compound & space group & system & functional & remark & result \\
\hline
Cr$_5$Si$_2$ & #139 & - & ML-r²SCAN & - & plasma frequency 2.19 eV \\
Sr6Mn11Fe2N16 & Pna21 & neutral N vacancy, N-rich & ML-r²SCAN & - & formation energy 1.07 eV \\
ordered BeGeAs$_{1.5}$P$_{0.5}$ & #5 & indium incorporated on the germanium sublattice & ML-HSE & further charges may be stable & transition level above valence band (0/-1) 0.03 eV \\
C$_2$CaPa (10-14) & #166 & - & ML-r²SCAN & - & work function 2.79 eV \\